These calculated values have been blurred a little, so none is exact.

For the segregation energy relative to bulk silicon of lead occupying Ge or Si lattice sites at the interface of Si₀.₇₅Ge₀.₂₅ on (001)-oriented silicon (sheet concentration of 1.69×10¹⁴ atoms/cm²) (remark: the alloy is an ordered stand-in), approximate DFT-HSE06 yields -0.03 eV.
Using approximate DFT-HSE06, we find that the E(solute at interface) − E(solute in bulk Si₀.₇₅Ge₀.₂₅) for S in place of Ge or Si at the interface of Si0.75Ge0.25 on Si(110) (1.19×10¹⁴ per cm²) (remark: the alloy is an ordered stand-in) is about 0.0 eV.
For Sc_Ga or Sc_In at the In₀.₅Ga₀.₅P/GaAs(001) interface (sheet concentration of 1.56×10¹⁴ atoms/cm²), the E(solute at interface) − E(solute in bulk GaAs) at the approximate DFT-HSE06 level of theory is about -0.4 eV.
According to approximate DFT-HSE06, the E(solute at interface) − E(solute in bulk GaAs) for F as an interstitial at the interface of Al0.5Ga0.5As on GaAs(001) (1.56×10¹⁴ per cm²) equals about -0.8 eV.
Here the segregation energy relative to bulk silicon for the O interstitial at the interface between Si₀.₇₅Ge₀.₂₅ and the Si(110) substrate (sheet concentration of 1.19×10¹⁴ atoms/cm²) (remark: the alloy is an ordered stand-in) is given by approximate DFT-HSE06 as about -0.12 eV.
Q: What is the approximate DFT-r2SCAN E(solute at interface) − E(solute in bulk In₀.₅Ga₀.₅As) for iron incorporated on aluminum, gallium or indium sites at the interface between In₀.₅Al₀.₅As and the In₀.₅Ga₀.₅As(001) substrate (sheet concentration of 1.44×10¹⁴ atoms/cm²)? A: about 0.06 eV.
Next is boron occupying Ge or Si lattice sites at the interface of germanium on (001)-oriented silicon (sheet concentration of 0.84×10¹⁴ atoms/cm²), where approximate DFT-r2SCAN puts the segregation energy relative to bulk germanium at about 0.04 eV.
Checked the approximate DFT-r2SCAN E(solute at interface) − E(solute in bulk GaAs) for Si_Al or Si_Ga at the Al₀.₅Ga₀.₅As/GaAs(001) interface (sheet concentration of 0.78×10¹⁴ atoms/cm²) and got about 0.0 eV.
The table lists the approximate DFT-HSE06 E(solute at interface) − E(solute in bulk In₀.₅Al₀.₅P) for scandium incorporated on aluminum, gallium or indium sites at the interface between In₀.₅Al₀.₅P and the In₀.₅Ga₀.₅P(001) substrate (sheet concentration of 1.55×10¹⁴ atoms/cm²) as -0.02 eV.
Result for Cd in place of Al or Ga at the interface of Al0.25Ga0.75N on GaN(0001) (2.85×10¹⁴ per cm²), approximate DFT-r2SCAN level, E(solute at interface) − E(solute in bulk Al₀.₂₅Ga₀.₇₅N): about 0.07 eV.
Method: approximate DFT-r2SCAN; property: E(solute at interface) − E(solute in bulk InP); structure: N_As or N_P at the In₀.₅Ga₀.₅As/InP(001) interface (sheet concentration of 0.72×10¹⁴ atoms/cm²); value: about 0.00 eV.
Question: For Bi in place of Ge or Si at the interface of Si0.75Ge0.25 on Si(001) (1.69×10¹⁴ per cm²) (remark: the alloy is an ordered stand-in), what is the segregation energy relative to bulk silicon in approximate DFT-r2SCAN? Answer: about -0.02 eV.
Within approximate DFT-r2SCAN, the segregation energy relative to bulk silicon for bismuth occupying Ge or Si lattice sites at the interface of Si₀.₇₅Ge₀.₂₅ on (001)-oriented silicon (sheet concentration of 0.84×10¹⁴ atoms/cm²) (remark: the alloy is an ordered stand-in) comes to about 0.0 eV.
According to approximate DFT-r2SCAN, the E(solute at interface) − E(solute in bulk AlN) for Sc_Al or Sc_Ga at the AlN/GaN(0001) interface (sheet concentration of 0.71×10¹⁴ atoms/cm²) equals about 0.03 eV.
The approximate DFT-r2SCAN number for the E(solute at interface) − E(solute in bulk Si₀.₇₅Ge₀.₂₅) of selenium occupying Ge or Si lattice sites at the interface of Si₀.₇₅Ge₀.₂₅ on (110)-oriented silicon (sheet concentration of 1.19×10¹⁴ atoms/cm²) (remark: the alloy is an ordered stand-in) is about 0.04 eV.
